Estimates from a network trained on simulations for materials that may not exist (not simulated directly):

crystal; symmetry; system; method; remark; (+/0) donor level above the valence band [eV]
SeOF2; P21; interstitial O; ML-HSE06; further charges may be stable; 1.47
BaP3; C2/m, no. 12; O_{P} center; ML-r²SCAN+rVV10 with HSE06 band edges; further charges may be stable; 0.40
platinum tetrafluoride (PtF4); Fdd2, no. 43; H_{i} center; ML-r²SCAN with HSE06 band edges; further charges may be stable; 1.66
CuMgP; Pnma, no. 62; Pm_{Cu} center; ML-r²SCAN with HSE06 band edges; "further charges may be stable; 4f levels left out"; 0.48
HgCd3Zn4S8; P-1, no. 2; S_{Cd} center; ML-HSE06; further charges may be stable; 0.71
Si; P63/mmc; N on Si's site; ML-r²SCAN with HSE06 band edges; further charges may be stable; 0.24
V4Na2O11; C2/m, no. 12; S_{O} center; ML-HSE06; further charges may be stable; 2.24
ordered Ga0.75Sc0.25N; Cm, no. 8; Ge_{Ga} center; ML-DD-RSH-CAM; further charges may be stable; 3.79
Mg3Y4S9; I41/amd, no. 141; Mg_{i} center; ML-r²SCAN+rVV10 with HSE06 band edges; further charges may be stable; 2.70
iridium triphosphide (IrP3); Im-3, no. 204; As_{P} center; ML-HSE06; further charges may be stable; 0.01
GaInTeH6O9; R3, no. 146; V_{Ga} center; ML-HSE06; further charges may be stable; 1.68
B2AlAs3; I-4m2, no. 119; As_{B} center; ML-HSE06; further charges may be stable; 0.94
RhGeTe; Pbca, no. 61; Mo_{Te} center; ML-r²SCAN with HSE06 band edges; further charges may be stable; 0.24
Al2MoO6; P42/mnm; interstitial Cu; ML-r²SCAN with HSE06 band edges; further charges may be stable; 1.98
Cd3Ta6Hf4O26; P-62m; Ta on Hf's site; ML-r²SCAN with HSE06 band edges; further charges may be stable; 4.11
BaCuScTe2Se; Cmcm; As on Se's site; ML-r²SCAN+rVV10 with HSE06 band edges; further charges may be stable; 0.01
CaFe2S4; P4/nbm; interstitial S; ML-r²SCAN+rVV10 with HSE06 band edges; further charges may be stable; 0.63
LaSr2F7; P3m1, no. 156; F_{i} center; ML-HSE06; further charges may be stable; 0.68
ScVO2(SO3)2; P21/c; O vacancy; ML-r²SCAN with HSE06 band edges; further charges may be stable; 1.66
CdZnGe2As4; I-4, no. 82; Al_{Ge} center; ML-r²SCAN+rVV10 with HSE06 band edges; further charges may be stable; 0.01
GaMg2CuSe4; I-42m, no. 121; Al_{Mg} center; ML-HSE06; further charges may be stable; 2.21
BaSi7Sb10; P1; O on Sb's site; ML-HSE06; further charges may be stable; 0.47
AgInSe2; I-42d; interstitial H; ML-r²SCAN+rVV10 with HSE06 band edges; further charges may be stable; 0.91
lithium peroxide (Li2O2); P63/mmc, no. 194; H_{i} center; ML-r²SCAN with HSE06 band edges; further charges may be stable; 0.52
Ga8AuCu7O16; Cm, no. 8; V_{O} center; ML-HSE06; further charges may be stable; 0.49
Al2CaBa2P4; C2/m, no. 12; Li_{Ca} center; ML-HSE06; further charges may be stable; 0.04
SrCu2GeS4; P3221; interstitial H; ML-r²SCAN with HSE06 band edges; further charges may be stable; 0.95
SnCd2SiP4; I-4, no. 82; V_{P} center; ML-DD-RSH-CAM; further charges may be stable; 0.99
InBe2SbN4; Pmn21, no. 31; In_{Be} center; ML-r²SCAN with HSE06 band edges; further charges may be stable; 2.48
Hf2RhIrAs2; Pm; interstitial H; ML-r²SCAN with HSE06 band edges; further charges may be stable; 0.51
BaZnAs2O5; P-1; interstitial O; ML-r²SCAN with HSE06 band edges; further charges may be stable; 0.84
PbPdF4; I4/mcm; F vacancy; ML-HSE06; further charges may be stable; 1.41